# A fitted model's guesses for materials that may not exist

At the ML-r²SCAN+rVV10 with HSE06 band edges level, the MgPd (110)/AlN (11-20) interface (remark: this method failed a lab check) shows an electron barrier of 2.93 eV. According to ML-r²SCAN+rVV10 with HSE06 band edges, the Zr₅Si₃ (10-10)/LaSF (001) interface (remark: this method failed a lab check) has an electron barrier of -0.26 eV. According to ML-r²SCAN+rVV10 with HSE06 band edges, the Mo₂C (010)/AgGaS₂ (103) interface (remark: this method failed a lab check) has an electron barrier of 0.90 eV. According to ML-r²SCAN+rVV10 with HSE06 band edges, Pnma NiGe(001) on P-3m1 SrMg2Bi2(0001) (remark: this method failed a lab check) has an electron barrier of 0.62 eV. According to ML-r²SCAN+rVV10 with HSE06 band edges, Pm-3m Ba3SnO(111) on Pmn21 Cu2HgSiS4(110) (remark: this method failed a lab check) has an electron barrier of 0.40 eV. At the ML-r²SCAN+rVV10 with HSE06 band edges level, Pm-3m ZrRh3(111) on R-3m BaGeF6(11-20) (remark: this method failed a lab check) shows an electron barrier of 1.74 eV. At the ML-r²SCAN+rVV10 with HSE06 band edges level, the LaCuO₃ (10-14)/MoO₃ (100) interface (remark: this method failed a lab check) shows an electron barrier of 0.41 eV. At the ML-r²SCAN+rVV10 with HSE06 band edges level, I4/m Nb4N5(100) on I4/mmm Ba2SnO4(001) (remark: this method failed a lab check) shows an electron barrier of 0.59 eV. According to ML-r²SCAN+rVV10 with HSE06 band edges, Im-3m Ta(110) on R-3 Te4O9(0001) (remark: this method failed a lab check) has an electron barrier of 0.44 eV. At the ML-r²SCAN+rVV10 with HSE06 band edges level, the Au (110)/ZnAl₂Te₄ (100) interface (remark: this method failed a lab check) shows an electron barrier of 1.38 eV. According to ML-r²SCAN+rVV10 with HSE06 band edges, the A15 W (110)/hexagonal CdS (11-20) interface (remark: this method failed a lab check) has an electron barrier of 0.05 eV. At the ML-r²SCAN+rVV10 with HSE06 band edges level, the Ir₃Si (001)/MgSb₂O₆ (001) interface, coincidence cell 2 (remark: this method failed a lab check) shows an electron barrier of 0.65 eV. At the ML-r²SCAN+rVV10 with HSE06 band edges level, the Rh (110)/AgCuS (010) interface (remark: this method failed a lab check) shows an electron barrier of 0.61 eV. According to ML-r²SCAN+rVV10 with HSE06 band edges, the PdSb₂ (100)/ZnSnAs₂ (100) interface (remark: this method failed a lab check) has an electron barrier of 0.37 eV. According to ML-r²SCAN+rVV10 with HSE06 band edges, the TaNi₃ (010)/NdAlO₃ (10-11) interface (remark: this method failed a lab check; 4f levels left out) has an electron barrier of 1.60 eV. At the ML-r²SCAN+rVV10 with HSE06 band edges level, Pnma IrSi(101) on P63mc AlN(10-10), fit 4 (remark: this method failed a lab check) shows an electron barrier of 2.84 eV. According to ML-r²SCAN+rVV10 with HSE06 band edges, the NbSb₂ (001)/ZnSe (100) interface (remark: this method failed a lab check) has an electron barrier of 1.09 eV. At the ML-r²SCAN+rVV10 with HSE06 band edges level, the body-centered cubic W (100)/KAgO (101) interface (remark: this method failed a lab check) shows an electron barrier of 0.67 eV. According to ML-r²SCAN+rVV10 with HSE06 band edges, the Y₂C (0001)/B (10-11) interface (remark: this method failed a lab check) has an electron barrier of 1.36 eV. According to ML-r²SCAN+rVV10 with HSE06 band edges, the RuO₂ (100)/Li₃Sb (100) interface (remark: this method failed a lab check) has an electron barrier of 1.18 eV. According to ML-r²SCAN+rVV10 with HSE06 band edges, Fm-3m Co(110) on Pbam Ca2SnO4(010) (remark: this method failed a lab check) has an electron barrier of 1.19 eV. At the ML-r²SCAN+rVV10 with HSE06 band edges level, the Pb (111)/Bi₂Te₂S (0001) interface (remark: this method failed a lab check) shows an electron barrier of -0.85 eV. At the ML-r²SCAN+rVV10 with HSE06 band edges level, the TiIr₃ (100)/Sb₂Se₃ (100) interface (remark: this method failed a lab check) shows an electron barrier of 0.85 eV. At the ML-r²SCAN+rVV10 with HSE06 band edges level, the Na (110)/CuGaSe₂ (103) interface (remark: this method failed a lab check) shows an electron barrier of 0.31 eV.